Learned estimates of DFT results for known or invented materials (not simulated directly):

## RuAl(110) on BaO-ended BaTiO3(001) (cubic perovskite structure)
ML-r2SCAN+rVV10 with HSE06 band edges results
electron barrier: 1.07 eV

## Pb(001)/Cu2O(111) interface
ML-r2SCAN+rVV10 with HSE06 band edges results
electron barrier: 0.91 eV